# Machine-learning estimates for real and hypothetical materials (not calculations)

Q: What does ML-r²SCAN+rVV10 give for CuC12 (P6/mmm)?
A: The shear modulus is 119 GPa.

Task: estimate the ML-r²SCAN+D4 result for AlC₃Ho₃ (#156).
Answer: ΔE_f -0.4 eV atom⁻¹

Q: What does ML-r²SCAN+U give for SrMgMn(TaO4)2 (Imma)?
A: The B_0 is 165 GPa.

Task: estimate the ML-HSEsol result for ordered In₀.₇₅Al₀.₂₅Sb (#215).
Answer: static dielectric constant 14

Q: What does ML-r²SCAN+rVV10 give for Sn-terminated orthorhombic perovskite-type SrSnO₃ (010) with a Ta (110) overlayer (remark: this method failed a lab check)?
A: The work of separation is 3.8 J/m2.

Q: What does ML-r²SCAN+rVV10 give for ordered Rb₀.₅K₀.₅InTe₂ (#122)?
A: The CBM effective mass is 0.3 m_0.

Task: estimate the ML-r2SCAN meta-GGA result for LaPd2InSi (P4/nmm).
Answer: B_0 110 GPa

Task: estimate the ML-r2SCAN meta-GGA result for Y24Al7ReO48 (P1) (remark: without LO-TO splitting).
Answer: highest Γ-point phonon frequency 771 cm⁻¹

Task: estimate the ML-r2SCAN meta-GGA result for AlCoNi₆ (#123).
Answer: plasma frequency 5.1 eV

Task: estimate the ML-DFT (PBEsol) result for the (0001) Ca₃Li₂O₆ surface (#193).
Answer: surface energy γ 0.5 J/m2

Task: estimate the ML-DD-RSH-CAM result for an O-site vacancy in Cu₂O₇Se₂ (#32) (remark: further charges may be stable).
Answer: charge-state transition level (0/1−) referenced to the VBM 2.3 eV

Task: estimate the ML-BEEF-vdW, on RPBE's structures result for the (110) CGa₂Ni₃ surface (#213).
Answer: BEEF-vdW hydrogen adsorption energy E_ads -0.4 eV

Task: estimate the ML-r2SCAN meta-GGA result for Cu₄Ge₆Sn₅ (#38).
Answer: ΔE_f 0.1 eV atom⁻¹

Q: What does ML-r²SCAN with HSE06 band edges give for Sc5Si3 on Si(110), with segregated B (remark: this method failed a lab check)?
A: The n-SBH is 0.3 eV.

Q: What does ML-r²SCAN+rVV10 give for amorphous Zr₀.₄₉Nb₀.₄₄Si₀.₀₇O₂.₂₂ (remark: a learned potential made the glass)?
A: The mass density (ρ) is 4.8 g/cc.

Q: What does ML-r2SCAN meta-GGA give for Ca2PtSi (P21/m)?
A: The ρ(300 K) is 53 μΩ cm.

Q: What does ML-r²SCAN with hybrid band edges give for a-Hf₀.₇Ga₀.₃O₁.₈₅/monolayer WS₂ (remark: a learned potential made the glass; this method failed a lab check)?
A: The conduction band lineup (Hf₀.₇Ga₀.₃O₁.₈₅ measured from WS₂) is 1.5 eV.

Q: What does ML-r²SCAN+rVV10 with HSE06 band edges give for P3̄m1 BaMg₂As₂ (0001) deposited on I4̄2m Cu₂ZnSiTe₄ (001)?
A: The valence band lineup (BaMg₂As₂ measured from Cu₂ZnSiTe₄) is 0.0 eV.

Task: estimate the ML-r2SCAN meta-GGA result for an amorphous SiO₂/HfO₂ stack with an oxide layer whose cations are 75% phosphorus and 25% actinium (remark: a learned potential made the glass; this method failed a lab check; the HfO2 is largely crystalline).
Answer: ΔV_T -0.54 V

Task: estimate the ML-r²SCAN, over all directions result for C₈H₁₀O₃ (#4).
Answer: CBM effective mass 6 m_0

Q: What does ML-r2SCAN meta-GGA give for K₂MgNa₂P₂ (#166)?
A: The estimated bandgap is 1.1 eV.

Q: What does ML-r2SCAN meta-GGA give for H₅MgRb₃ (#140)?
A: The shear modulus is 10 GPa.

Task: estimate the ML-HSE06 hybrid DFT result for the (101̄) Ag₃F₈ surface (#14) (from the bulk band edges).
Answer: VBM depth below vacuum 10.1 eV

Task: estimate the ML-r2SCAN meta-GGA result for ordered Mg₀.₂₅Hg₀.₂₅Zn₀.₅Se (#1).
Answer: m_h 0.8 m_0